Ti3Cu (Pm-3n), Cu–Ti antisite pair, charge: 0 by ML-DFT-r2SCAN => defect formation energy E_form of a closely spaced antisite pair 0.9 eV
ZnCo2F6 (P42/mnm) by ML-r2SCAN+U and HSE06 => high-frequency dielectric constant 2.3
a-(Ta2O5)0.58(MgO)0.319(Al2O3)0.101 by ML-r2SCAN+rVV10 (remark: a learned potential made the glass) => dens. 6.8 g/cm³
ErPt2 on GaAs(001) by ML-r2SCAN with HSE06 band edges (remark: this method failed a lab check; 4f levels left out) => n-type barrier height 0.4 eV
P63/mmc Er(10-10) on Fm-3m PbTe(100) by ML-r2SCAN+rVV10 (remark: this method failed a lab check) => ideal work of separation (W_sep) 1.9 J m-2
amorphous Sb48Ge5Te47 by ML-r2SCAN+rVV10 (remark: a learned potential made the glass) => dens. 5.9 g/cm³
Ta2N(0001) covered by SrTa2O6(001) by ML-r2SCAN+rVV10 (remark: this method failed a lab check) => ideal work of separation (W_sep) 2.4 J m-2
SrLa3ZnGaO8 (Amm2) by ML-DFT-HSE06 => predicted band gap E_g 3.8 eV
SrRhAsF (P4/nmm), (001) surface by ML-DFT-r2SCAN => adsorption energy of N2 calculated with the r²SCAN functional 1.0 eV
PbHfO3/SrTiO3 heterojunction on KTaO3(001) by an ML model of a dielectric-dependent hybrid + spin-orbit coupling (remark: this method failed a lab check) => valence-band edge of PbHfO3 above that of SrTiO3 0.5 eV
Ba2SrFeN3 (P61), (10-10)-oriented surface by ML-DFT-r2SCAN => surface energy γ 0.6 J m-2
InTeS2 (R-3m) by ML-DFT-r2SCAN => bulk modulus B_0 60 GPa
Ba2Ga2Se5 (Pbca), (100)-oriented surface by ML-r2SCAN+rVV10 => VBM depth below vacuum 4.8 eV
In0.75Ga0.25As0.5P0.5/InAsP (P fraction 0.5) heterojunction on GaSb(001) by ML-HSE06 + spin-orbit coupling (remark: this method failed a lab check) => valence-band edge of In0.75Ga0.25As0.5P0.5 above that of InAs0.5P0.5 0.1 eV
V2B3 on AlGaN2(0001) by ML-r2SCAN with HSE06 band edges (remark: this method failed a lab check) => n-type barrier height 2.0 eV
HfRh3C (Pm-3m), (100)-oriented surface by ML-r2SCAN+rVV10 => surface energy γ 1.6 J m-2
ordered BaSn0.5Si0.5O2I0.5Br0.5 (P-1) by ML-r2SCAN+rVV10 => modulus of elasticity in shear 17 GPa
Mn6Al12Ga35Ag9 (P-1) by ML-DFT-r2SCAN => plasma frequency ω_p 2.9 eV
hexagonal Co(0001)/Sc2Te3(001) by ML-r2SCAN+rVV10 with HSE06 band edges (remark: this method failed a lab check) => n-type barrier height 0.1 eV
Mg8RhIn5 (I-4) by ML-r2SCAN, quasi-harmonic to first order => r²SCAN orientation-averaged coefficient of linear thermal expansion at 300 K 19 ×10⁻⁶ K⁻¹
a-(In2O3)0.607(Al2O3)0.179(MgO)0.214 by ML-r2SCAN+rVV10 (remark: a learned potential made the glass) => E-modulus 114 GPa
amorphous Al2O3 with a crystalline Hf3ZrC4 metal gate, interfacial oxygen 2 nm⁻² by ML-DFT-r2SCAN (remark: a learned potential made the glass) => work of adhesion W_ad for rigid separation 3.3 J m-2
Yb9Al3O2 (P-3m1) by ML-r2SCAN, quasi-harmonic to first order => r²SCAN orientation-averaged coefficient of linear thermal expansion at 300 K 14 ×10⁻⁶ K⁻¹
a-(TiO2)0.68(ZrO2)0.27(SiO2)0.05 by ML-r2SCAN with HSE06's shift (remark: a learned potential made the glass; this method failed a lab check) => predicted Tauc gap 4.1 eV
Fe3Te2Se (Cmm2), I(Te) by ML-DD-RSH-CAM (remark: further charges may be stable) => (0/+) thermodynamic transition level above the valence band edge 1.0 eV
amorphous Si63Al37 oxide by an ML model of a learned potential => dens. 2.4 g/cm³
LaZn4 on Si(001) by ML-r2SCAN with HSE06 band edges (remark: this method failed a lab check) => n-type barrier height 0.3 eV
dibarium titanate (Ba2TiO4) (Pnma), (100)-oriented surface by ML-r2SCAN+D4 => surface energy γ 0.8 J m-2
ordered Cd0.25Zn0.75Te (R3m) by ML-DD-r2SCANH with spin-orbit coupling => predicted band gap E_g 1.9 eV
germanium(IV) selenide (GeSe2) (P21/c), Ga(Ge), optimal growth conditions for forming the defect by ML-r2SCAN+rVV10 with HSE06 band edges (remark: further charges may be stable) => formation energy with the Fermi level at midgap 0.3 eV
Cs3La2ScSe6 (C2/m) by ML-DFT-HSE06 => predicted band gap E_g 2.7 eV
Li7AgS4 (C2/m) by ML-DFT-r2SCAN => high-frequency dielectric constant 4.1